* tetragonal CdSiC2 (I-42d), Al_C center: ML-HSE06 (remark: further charges may be stable) ε(0/-1) − Ev 1.2 eV
* V(110) on MoC(10−11): ML-r2SCAN+rVV10 (remark: this method failed a lab check) ideal work of separation (W_sep) 4.9 J/m2
* orthorhombic Lu7Cu3Pd3 (Pmm2), (010) face: ML-r2SCAN+rVV10 WF 3.4 eV
* orthorhombic MgPt2Ge (Cmcm), Ge_i diffusion, path: the easiest: ML-r2SCAN on a learned potential's paths activation barrier for hopping 0.5 eV
* monoclinic AcCdSbO (P21/c): ML-r2SCAN conduction-band effective mass 0.4 m_0
* monoclinic C7H12N2O6 (P21): ML-r2SCAN effective hole mass 11 m_0
* monoclinic AgYTa2O7 (P21/c): ML-HSE06 high-frequency dielectric constant 4.4
* rhombohedral CsTmS2 (R-3m), P_S center: ML-r2SCAN+rVV10 with HSE06 band edges (remark: further charges may be stable; 4f levels left out) ε(+1/0) − Ev 0.9 eV
* In0.9375Ga0.0625P/Al0.0625Ga0.9375As0.4375Sb0.5625 on InP(001): ML-HSE06 + SOC (remark: this method failed a lab check) ΔEc (Al0.0625Ga0.9375As0.4375Sb0.5625 relative to In0.9375Ga0.0625P) 0.2 eV
* tetragonal ordered In0.5Al0.5Sb (I-42d), S_Sb center, in the growth environment that most promotes this defect: ML-r2SCAN+rVV10 with HSE06 band edges (remark: further charges may be stable) formation energy (EF = Eg/2) 1.6 eV
* body-centered cubic ruthenium, dilute Ti dopant: ML-r2SCAN solution enthalpy referenced to the pure solute element -1.7 eV
* rhombohedral RbIn(CO3)2 (R-3), In_C center, in the growth environment that most promotes this defect: ML-r2SCAN with HSE06 band edges (remark: further charges may be stable) formation energy (EF = Eg/2) 2.9 eV